Values estimated by a neural network for known or invented materials (not first-principles results)

ML-HSE06 with spin–orbit coupling run on In0.625Ga0.375As/InAs0.3125Sb0.6875 interface (substrate: AlAs0.5Sb0.5(001)) (remark: this method failed a lab check) finished: valence band discontinuity ΔEv (positive if higher in In0.625Ga0.375As) = -0.86 eV